Machine-learning estimates for real and hypothetical materials

ML-DFT (r2SCAN) run on Sc2HfC3 (Immm) finished: imaginary part of the interband dielectric function at 1.5 eV = 14.0
ML-DFT (r2SCAN) run on Zr2Ta2Fe7Sn5 (P-4m2) finished: imaginary part of the interband dielectric function at 1.5 eV = 22.4